Rough figures, taken from calculations and perturbed at random.

Using approximate HSE06 hybrid DFT, we find that the E(In site, InP atomic layer 3) − E(main interface site) for Si in place of Al or In at the interface of In0.5Al0.5As on InP(001) (1.43×10¹⁴ per cm²) is -0.06 eV.
In the approximate HSE06 hybrid DFT description of the La_{Al}–La_{Al} pair in alpha-aluminum oxide, the association energy (energy cost of separating the pair) for neutral pair from neutral constituents is about 0.18 eV.
Our approximate r2SCAN meta-GGA estimate of the lowest obtained energy ΔE_min at 4.78 Å defect spacing and charge +1, measured from the closest-pair configuration for the V_{O}–Mg_{In} pair in cubic indium(III) oxide is about 0.51 eV.
Property: n-type barrier height; system: the ZrAl₃/SiGe(110) metal-semiconductor junction (remark: this method failed its lab check); approximate r2SCAN with HSE06 band edges value: 0.2 eV.
Using approximate HSE06 hybrid DFT, we find that the E_m along [0 0 1] for hydrogen interstitial migration in wurtzite aluminum nitride (P6₃mc, q=-1) is 2.16 eV.
With the approximate HSE06 hybrid DFT functional, the association energy (energy cost of separating the pair) for O_{S}× + V_{Mo}′ → (O_{S}-V_{Mo})′ for the V_{Mo}–O_{S} pair in 2H-molybdenum disulphide (P6₃/mmc) works out to 0.33 eV.
The association energy (energy cost of separating the pair) for As_{Te}′ + V_{Te}× → (As_{Te}-V_{Te})′ obtained with approximate r2SCAN meta-GGA for the V_{Te}–As_{Te} pair in sphalerite-type cadmium telluride (remark: the host may rearrange around As_Te–v_Te(-1)) is 0.2 eV.
Approximate HSE06 hybrid DFT puts the acceptor ionization energy (0/-1) for the Cuᵢ–C_{O} pair in α-quartz silicon dioxide (P3₂21) at 4.95 eV.
Modelling the TiSi₂(111) (Fddd)/cubic La₂O₃(110) interface (remark: this method failed a lab check: a barrier's change between two metals on one substrate) with approximate r2SCAN+rVV10 with HSE06 band edges, one finds that the n-type barrier height is 2.41 eV.
System: the Sr_{Hf}–Si_{Hf} pair in HfO₂ (hafnia) (Pca2₁) (remark: the host may rearrange around Si_Hf–Sr_Hf(0)); functional: approximate HSE06 hybrid DFT; charge-state transition level (0/-2) referenced to the VBM: about 1.65 eV.
Based on approximate r2SCAN meta-GGA, the lowest obtained energy ΔE_min at 4.56 Å defect spacing and charge -2, measured from the closest-pair configuration for the Y_{Zr}–La_{Zr} pair in monoclinic zirconium dioxide is estimated at -0.14 eV.
